Predictions of a model fitted to DFT for known or invented materials (not calculations)

Formula, Symmetry, Method, Electron density-of-states effective mass [m_0]
MgNi2(PS4)2I2, P42/m, ML-r2SCAN+U, 4.3